Rough figures, taken from calculations and perturbed at random

## α-quartz SiO2, nearest-neighbour pair of C occupying one O site and a single Li interstitial
approximate HSE06 results
energy lowering upon pairing, C_O(-1) + Li_i(+1) → C_O–Li_i(0): 1.63 eV

## β-Ga2O3 in C2/m, nearest-neighbor pair of interstitial hydrogen and substitutional sulfur on the oxygen sublattice
approximate HSE06 results
binding energy, neutral complex from neutral partners: 0.18 eV

## rutile SnO2 in P42/mnm, vacancy on the oxygen site beside zinc in place of one tin atom
approximate HSE06 results
binding energy (positive if they attract) (between neutral defects): 5.01 eV

## zinc-blende GaP, Cd atom occupying a Ga site next to Cd substituting for Ga
approximate HSE06 results
complex binding energy for total charge -1: 0.27 eV

## m-HfO2, Nb in place of one Hf atom next to a vacant Hf site
approximate HSE06 results
remark: Nb_Hf–v_Hf can rearrange into a lower defect; v_Hf(-4) may not be converged
binding energy of the -3 complex: 1.39 eV

## 4H-SiC, As_Si-N_i complex
approximate HSE06 results
remark: N_i can rearrange into a lower defect
association energy for As_Si(+1) + N_i(+1) → As_Si–N_i(+2): -0.86 eV

## monoclinic ZrO2 in P21/c, Ca_Zr-V_O complex
approximate HSE06 results
remark: the host may rearrange around Ca_Zr(0)
E_B (neutral): 6.7 eV

## α-Al2O3, substitutional Cl on the O sublattice next to a N atom occupying an O site
approximate HSE06 results
neutral complex dissociation energy: 5.69 eV

## hafnon (HfSiO4), Al on Si's site next to B on Si's site
approximate HSE06 results
remark: Al_Si–B_Si can rearrange into a lower defect
pair binding energy at total charge -2: 0.01 eV

## diamond cubic Si in Fd-3m, Al_Si-Ni_i complex
approximate HSE06 results
binding energy (positive if they attract) (Fermi level at the valence band's top): 0.83 eV

## bixbyite Sc2O3, Zr at a Sc site beside Si in place of one Sc atom
approximate HSE06 results
charge-neutral pair binding energy: 0.41 eV

## rhombohedral LaAlO3 in R-3c, calcium substituting for lanthanum next to a lanthanum vacancy
approximate HSE06 results
remark: Ca_La–v_La(-4) may not be converged
binding energy for E_F pinned at mid-gap: -0.66 eV